However they are worded, all statements below give machine-learned estimates of the named method's results, not calculations or measurements. Some random noise has been added.

For the neutral-interstitial binding energy for an interstitial titanium atom bound to the vacancy-centred AlV cluster in Ge, the ML-predicted HSE06 value is 2.4 eV.
The ML-predicted HSE06 number for the binding energy (positive if they attract) (between neutral defects) of Co on Ge's site next to interstitial Ta in zinc-blende SiGe (F-43m, an ordered alloy) is 2.6 eV.
Here the Eb (neutral defects, positive means attraction) for a substitutional bismuth impurity at the silicon site next to a substitutional lithium impurity at the silicon site in zinc-blende Si0.5Ge0.5 (alloy with ordered site occupancy) is given by ML-predicted HSE06 as about 1.6 eV.
Entry for the Au–Zr complex (Au$_{\mathrm{Si}}$–Zr$_{\mathrm{Ge}}$) in zinc-blende Si$_{0.5}$Ge$_{0.5}$ (ordered alloy structure): ML-predicted HSE06 E$_{bind}$ (neutral defects, > 0 is attractive) = 1.1 eV.
For an interstitial nickel atom attached to the Be4V cluster in diamond cubic Si (Fd-3m, No. 227), the interstitial detachment energy (cost of moving the added interstitial far from the cluster, all species neutral) expected from ML-predicted HSE06 is 1.8 eV.
Note on an extra iron atom between lattice sites attached to a vacancy decorated with one Te on adjacent substitutional sites in diamond-cubic Ge (Fd-3m): interstitial binding energy (relative to the existing neutral cluster and a distant neutral interstitial, positive if bound) with ML-predicted HSE06 is 3.2 eV.
The ML-predicted HSE06 value of the binding energy of the added interstitial for an extra titanium atom between lattice sites attached to a monovacancy with four N substituted in its first shell in elemental silicon-I (remark: all defects neutral) is 0.3 eV.
Q: What is the ML-predicted HSE06 E_bind (neutral pair from neutral constituents, positive means attraction) for S on Ge's site next to vanadium on Ge's site in diamond-cubic Ge (Fd-3m)? A: about 1.7 eV.
The ML-predicted HSE06 value of the pairing energy (neutral defects, positive means attraction) for a Se-on-Si substitution adjacent to a Ba-on-Ge substitution in zinc-blende Si0.5Ge0.5 (chemically ordered alloy) is about 2.8 eV.
ML-predicted HSE06 association energy (neutral defects, isolated defects minus complex) for a complex of lithium substituting for silicon and a silicon monovacancy in zincblende Si<sub>0.5</sub>Ge<sub>0.5</sub> (#216, ordered arrangement of the alloy atoms): about 1.9 eV.
Within the ML-predicted HSE06 approximation, the E$_b$ (energy released on pairing) for neutral pair from neutral constituents for Ge-site Na neighboring Ge-site Ba in zinc-blende Si$_{0.5}$Ge$_{0.5}$ (F$\bar{4}$3m, atomically ordered alloy) takes the value about 2.6 eV.
Within the ML-predicted HSE06 approximation, the trap binding energy (last interstitial only, all species neutral, positive if trapped) for the Al_i defect added to a cluster of one Se substituted next to a vacancy in diamond-cubic Ge takes the value 4.9 eV.
